Surrogate-model predictions

{"formula": "zinc-blende AlAs", "sg": "F-43m", "case": "Hf on Al's site next to Te on As's site", "xc": "ML-DFT-HSE06", "binding energy Eb (Hf_Al (q = 0) + Te_As (q = +1) → (Hf_Al–Te_As) (q = +1), positive = bound) [eV]": 0.19}
{"formula": "zircon (ZrSiO₄)", "case": "Lu–Ta complex (LuSi–TaSi)", "xc": "ML-estimated DFT-HSE06", "binding energy Eb (Lu_Si (q = 0) + Ta_Si (q = +1) → (Lu_Si–Ta_Si) (q = +1), positive = bound) [eV]": 0.25}
{"formula": "tetragonal zirconia", "case": "O-vacancy-assisted migration of O-site S, net charge 0", "xc": "surrogate DFT-r2SCAN", "migration barrier [eV]": 2.58}
{"formula": "hafnium oxide", "sg": "Pca2₁", "case": "H–Mn complex (Hᵢ–Mnᵢ)", "xc": "ML-DFT-HSE06", "remark": "shallow levels aren't counted", "trap level Et − Ev (2+/+) [eV]": 3.5}
{"formula": "IGZO", "sg": "P2/m", "case": "Mn–Ti complex (MnGa–TiZn), ordered alloy structure", "xc": "estimated DFT-HSE06", "remark": "shallow levels aren't counted", "trap depth Ec − Et (3+/2+) [eV]": 2.52}
{"formula": "antiferrodistortive strontium titanate", "case": "Zn–F complex (Zn_Ti–Fᵢ)", "xc": "ML-predicted DFT-HSE06", "binding energy Eb (Zn_Ti (q = 0) + Fᵢ (q = -1) → (Zn_Ti–Fᵢ) (q = -1), positive = bound) [eV]": 0.69}
{"formula": "hexagonal germanium dioxide", "case": "Al–Sb complex (AlGe–SbGe)", "xc": "ML-DFT-HSE06", "remark": "shallow levels aren't counted", "trap level Et − Ev (+/0) [eV]": 0.8}
{"formula": "tetragonal rutile tin dioxide", "case": "Si–Si complex (SiSn–SiSn)", "xc": "estimated DFT-HSE06", "remark": "shallow levels aren't counted", "trap depth Ec − Et (+/0) [eV]": 1.93}
{"formula": "silicon", "case": "Bi–Co complex (Bi_Si–Coᵢ)", "xc": "ML-DFT-HSE06", "remark": "shallow levels aren't counted", "trap level Et − Ev (2+/+) [eV]": 0.71}
{"formula": "cubic diamond (carbon)", "case": "Cu–K complex (CuC–KC)", "xc": "ML-predicted DFT-HSE06", "remark": "shallow levels aren't counted", "trap level Et − Ev (2−/3−) [eV]": 4.53}
{"formula": "gallium arsenide", "case": "complex of a Be atom occupying a Ga lattice site and a vanadium interstitial defect", "xc": "surrogate DFT-HSE06", "binding energy Eb (Be_Ga (q = -1) + vanadiumᵢ (q = +2) → (Be_Ga–vanadiumᵢ) (q = +1), positive = bound) [eV]": 0.85}
{"formula": "ceria (CeO2)", "sg": "Fm-3m", "case": "interstitial Be next to interstitial Mn", "xc": "surrogate DFT-HSE06", "binding energy Eb (Beᵢ (q = +2) + Mnᵢ (q = +3) → (Beᵢ–Mnᵢ) (q = +5), positive = bound) [eV]": -0.36}